Learned estimates of DFT results for real and hypothetical materials (not first-principles results).

We ran ML-HSE06 + spin-orbit coupling on In0.75Al0.25P/Hg0.375Cd0.625S on In0.0625Al0.9375P(001) (remark: this method failed a lab check) and found that its electron barrier from the first layer into the second is -1.0 eV.

We ran ML-HSE06 + spin-orbit coupling on the SiGe (Ge content 90.625%)/SiGe (Ge content 21.875%) heterojunction, pseudomorphic on Cd0.625Mg0.375S(110) (remark: this method failed a lab check) and found that its electron barrier from the first layer into the second is -0.2 eV.

We ran ML-HSE06 + spin-orbit coupling on the AlSb/AlAsSb (Sb content 50%) heterojunction, pseudomorphic on InP(001) (remark: this method failed a lab check) and found that its electron barrier from the first layer into the second is 0.0 eV.

We ran ML-HSE06 + spin-orbit coupling on the GaAsP (P content 6.25%)/AlGaP (Al content 37.5%) heterojunction, pseudomorphic on GaP(001) (remark: this method failed a lab check) and found that its electron barrier from the first layer into the second is -0.2 eV.